Machine-learning estimates, not calculations

We ran surrogate r2SCAN+rVV10 on a film of hexagonal Tc(10-10) on cubic MgAu(110) and found that its work of interfacial separation is 3.08 J/m^2.